A fitted model's guesses for possibly hypothetical materials (not calculations)

amorphous Ta–Ti–Ge–Hf–O (17.1 at.% Ta, 4.6 at.% Ti, 4.6 at.% Ge, 4.3 at.% Hf and 69.5 at.% O) was studied in ML-r2SCAN (remark: a learned potential made the glass), where its low-frequency dielectric constant equals 17.
AuLi<sub>3</sub>O<sub>3</sub> (P4<sub>2</sub>/mnm) was studied in ML-r2SCAN, where its K<sub>0</sub> equals 79 GPa.